crystal  symmetry  theory  remark  result
Ag(111) on AlN(11−20) (wurtzite structure)  -  ML-r2SCAN+rVV10  this method failed a lab check  ideal work of separation (W_sep) 1.19 J m-2
Au₂TiO₅  Pnma, #62  ML-r2SCAN  -  average electron effective mass 1.31 m₀